Estimated by a model fitted to DFT

KAlF4(102) (P4/mbm) covered by Mo2N(101) (I41/amd) by ML-predicted r2SCAN+rVV10 (remark: this method failed a lab check: work of separation) => work of separation (WoS) 0.57 J/m^2
Nb2AlC(0001) (P63/mmc) covered by NiSi(001) (Pnma) by ML-predicted r2SCAN+rVV10 => work of separation (WoS) 4.41 J/m^2
WC(11-20) (P-6m2) covered by LiTl(100) (Pm-3m) by ML-predicted r2SCAN+rVV10 => work of separation (WoS) 2.48 J/m^2
Nb2O5(100) (C2/c) covered by MoP(0001) (P-6m2) by ML-predicted r2SCAN+rVV10 (remark: this method failed a lab check: work of separation) => work of separation (WoS) 2.58 J/m^2